Estimated by a model fitted to DFT

| Formula | Symmetry | System | Method | Remark | Ε(+2/+1) above the valence band maximum [eV] |
|---|---|---|---|---|---|
| monoclinic HfO2 | P21/c | Nb substituting for Hf and Ti substituting for Hf on neighbouring sites | ML-predicted HSE06 | shallow levels aren't counted | 0.13 |